Estimates, from a fitted model

For each compound: ML-estimated band gap [electron volts]; ML-estimated linear thermal expansion coefficient [10⁻⁶ K⁻¹]
Ca8Sm3Nb4ClO22, 3.94 10
BaTi0.6Mn0.4O3, 2.36 10
Ca6Ni2SiTe2O16, 3.71 12
AsCdAgO4, 2.77 9
Ba3As2, 0.85 17
In0.72Ga1.28HgSe4, 1.80 9
CsPSeO2, 3.65 29
SnBaS3, 1.69 14
NbKMoO6, 3.30 14
Eu2Ge5P8 (Pmn21), 1.14 9
CsCu2TeS6, 1.82 19
Hf0.97Y0.03O2, 5.89 6.6
CsLaSb2O7, 3.62 11
Li6Cd3Ge3Se4S8, 2.83 10
InAlS3, 2.85 10
CuBiSe2Br, 0.83 17
Lu2Bi3Se7I, 0.94 14
KCd(SeO4)F, 4.45 20
RbAlTe2, 2.61 29
GeIn4Se7 (Pc, No. 7), 1.83 11
NiSbO2Br, 2.42 16
RbInSe0.01Te1.99, 1.82 27
BaCaMgAs2, 1.41 14
Ba2Tb0.1Gd0.9InTe5, 1.36 14